Task: estimate the ML-r²SCAN+U result for YMnTiO5 [P21, monoclinic].
Answer: vibrational free energy at 298 K 44 meV atom⁻¹

Task: estimate the ML-r²SCAN with spin–orbit coupling result for Sr3La6Al3Tc3AgO23 [P-1, triclinic].
Answer: spin-splitting parameter α of the conduction band 0.0000 eV Å

Task: estimate the ML-r²SCAN+rVV10 result for CaAgSnBi4 [P21/m].
Answer: predicted E_g (with SOC) 0.00 eV

Q: What does ML-r²SCAN+U give for K14In4O13 [P21/c, monoclinic]?
A: The predicted minimum direct energy gap is 2.33 eV.

Task: estimate the ML-r²SCAN result for ordered Sr0.5Ca0.5Al2As2O7 [P21/c, monoclinic].
Answer: predicted hydrostatic deformation potential of the gap (dE_g/dlnV) 0.43 eV

Task: estimate the ML-r²SCAN+rVV10 result for BaCa2P2 [P-3m1, trigonal].
Answer: vibrational free energy at 600 K -157 meV atom⁻¹

Q: What does ML-r²SCAN give for Pt4Cu [I4/m]?
A: The longitudinal sound velocity is 4.17 km s⁻¹.

Q: What does ML-r²SCAN give for Na2Zn2As3O9N [P213]?
A: The hole density-of-states effective mass is 20.2 m_e.